Estimates from a network trained on simulations for possibly hypothetical materials.

Within ML-DFT (r2SCAN), a neutral silicon monovacancy in Mg3Si9B36C (No. 160) (Si-rich limit) is found to have a formation energy without structural relaxation of 4.55 eV. Within ML-DFT (r2SCAN), a neutral lattice vacancy in Ca (No. 194) (Ca-rich limit) is found to have a formation energy without structural relaxation of 1.28 eV. Within ML-r²SCAN+rVV10, a neutral O vacancy in Cu3GeO (Pnma) (O-rich) is found to have a formation energy without structural relaxation of 3.39 eV. A neutral chromium monovacancy in Cr2S3 (No. 62) (Cr-rich limit) was studied in ML-r²SCAN+rVV10, where its formation energy without structural relaxation equals 4.31 eV. A neutral zirconium monovacancy in ZrGe2O (No. 65) (Zr-rich limit) was studied in ML-DFT (r2SCAN), where its formation energy without structural relaxation equals 4.94 eV. Within ML-DFT (r2SCAN), a neutral La vacancy in La4Ge2S7Se3 (I41/amd) (La-rich) is found to have a formation energy without structural relaxation of 9.4 eV. A neutral titanium monovacancy in HgTi3N2 (No. 194) (Ti-rich limit) was studied in ML-DFT (r2SCAN), where its formation energy without structural relaxation equals 3.66 eV. Within ML-DFT (r2SCAN), a neutral carbon monovacancy in ordered Mn2Ga0.5Al0.5C (No. 187) (C-rich limit) is found to have a formation energy without structural relaxation of 0.85 eV. Within ML-DFT (r2SCAN), a neutral silver monovacancy in Ag2MgGeO4 (No. 31) (Ag-rich limit) is found to have a formation energy without structural relaxation of 1.19 eV. Within ML-DFT (r2SCAN), a neutral Ca vacancy in CaPdPt3B (P6/mmm) (Ca-rich) is found to have a formation energy without structural relaxation of 4.15 eV. A neutral H vacancy in C13H10O5 (P-1) (H-rich) was studied in ML-DFT (r2SCAN), where its formation energy without structural relaxation equals 2.38 eV. A neutral oxygen monovacancy in Au2GeO3 (No. 19) (O-rich limit) was studied in ML-DFT (r2SCAN), where its formation energy without structural relaxation equals 3.37 eV. Within ML-DFT (r2SCAN), a neutral tin monovacancy in VSnP (No. 12) (Sn-rich limit) is found to have a formation energy without structural relaxation of 1.13 eV. A neutral Ge vacancy in Ti5Cr2Ge3N9 (P6/mmm) (Ge-rich) was studied in ML-DFT (r2SCAN), where its formation energy without structural relaxation equals 0.76 eV. A neutral P vacancy in SrP2O6 (Pnma) (P-rich) was studied in ML-DFT (r2SCAN), where its formation energy without structural relaxation equals 16.2 eV. A neutral yttrium monovacancy in Y3ScSn4 (No. 123) (Y-rich limit) was studied in ML-DFT (r2SCAN), where its formation energy without structural relaxation equals 2.58 eV. A neutral gallium monovacancy in Y3Mg3PdGa2 (No. 189) (Ga-rich limit) was studied in ML-DFT (r2SCAN), where its formation energy without structural relaxation equals 2.32 eV. Within ML-DFT (r2SCAN), a neutral oxygen monovacancy in ordered Ba0.25Sr0.75ZrO3 (No. 107) (O-rich limit) is found to have a formation energy without structural relaxation of 7.0 eV. Within ML-r²SCAN+rVV10, a neutral In vacancy in Zr3In3Bi4 (I-43d) (In-rich) is found to have a formation energy without structural relaxation of 1.01 eV. A neutral oxygen monovacancy in Ba3CaV2O9 (No. 164) (O-rich limit) was studied in ML-DFT (r2SCAN), where its formation energy without structural relaxation equals 5.12 eV. A neutral calcium monovacancy in Ca2HfO4 (No. 139) (Ca-rich limit) was studied in ML-DFT (r2SCAN), where its formation energy without structural relaxation equals 10.3 eV. A neutral lead monovacancy in Zr2Pb3 (No. 148) (Pb-rich limit) was studied in ML-r²SCAN+rVV10, where its formation energy without structural relaxation equals 1.63 eV. Within ML-DFT (r2SCAN), a neutral oxygen monovacancy in Tl2W3O9(TeO3) (No. 159) (O-rich limit) is found to have a formation energy without structural relaxation of 3.59 eV. A neutral barium monovacancy in Ba2NiVSi2 (No. 187) (Ba-rich limit) was studied in ML-DFT (r2SCAN), where its formation energy without structural relaxation equals 2.55 eV. Within ML-DFT (r2SCAN), a neutral cobalt monovacancy in InCo4SiGeP (No. 25) (Co-rich limit) is found to have a formation energy without structural relaxation of 0.85 eV. Within ML-DFT (r2SCAN), a neutral Al vacancy in Cu2Al3HfS8 (Pmna) (Al-rich) is found to have a formation energy without structural relaxation of 5.5 eV. A neutral scandium monovacancy in ScZr2Ga9 (No. 221) (Sc-rich limit) was studied in ML-DFT (r2SCAN), where its formation energy without structural relaxation equals 1.95 eV. A neutral gallium monovacancy in ordered NaGa0.5Al0.5O2 (No. 165) (Ga-rich limit) was studied in ML-DFT (r2SCAN), where its formation energy without structural relaxation equals 10.2 eV. A neutral barium monovacancy in Ba3Rh4Al4 (No. 217) (Ba-rich limit) was studied in ML-DFT (r2SCAN), where its formation energy without structural relaxation equals 2.62 eV. A neutral boron monovacancy in Nb5B3 (No. 140) (B-rich limit) was studied in ML-DFT (r2SCAN), where its formation energy without structural relaxation equals 3.37 eV. A neutral oxygen monovacancy in LaGaO3 (No. 167) (O-rich limit) was studied in ML-DFT (r2SCAN), where its formation energy without structural relaxation equals 5.9 eV. Within ML-DFT (r2SCAN), a neutral palladium monovacancy in Y3Pd (No. 223) (Pd-rich limit) is found to have a formation energy without structural relaxation of 3.07 eV.